Estimated by a model fitted to DFT

estimated HSE06 predicts that La on C's site next to Te on C's site in 3C-SiC (remark: shallow levels aren't counted) has a (+4/+3) level measured from the valence band maximum of 0.03 eV.
ML-estimated HSE06 predicts that a single N interstitial next to Y at a site normally held by Hf in monoclinic HfO2 has an energy released by the reaction Y_Hf(-1) + N_i(-3) → Y_Hf–N_i(-4) of -0.35 eV.
ML-HSE06 gives the Cu_i-Mn_i complex in α-Al2O3 a binding energy (positive if they attract) (between neutral defects) of 2 eV.
ML-predicted HSE06 gives interstitial H and the P_O substitutional defect on neighbouring sites in monoclinic ZrO2 (space group P21/c) (remark: shallow levels aren't counted) a 0/-2 thermodynamic level (from VBM) of 4.44 eV.